{"formula": "NaAgCaTe₂", "sg": "Pnma", "case": "(102) facet", "xc": "ML-r2SCAN+rVV10", "E_surf [J/m^2]": 0.50}
{"formula": "Dy2O3", "sg": "C2/m", "case": "(401) surface", "xc": "ML-DFT (r2SCAN)", "E_surf [J/m^2]": 1.13}
{"formula": "CaTh4(AsO4)6", "sg": "P1", "case": "(100) surface", "xc": "ML-DFT (r2SCAN)", "E_surf [J/m^2]": 0.70}
{"formula": "CaCu₉In₄", "sg": "R3c", "case": "(101̄0) facet", "xc": "ML-DFT (r2SCAN)", "E_surf [J/m^2]": 1.13}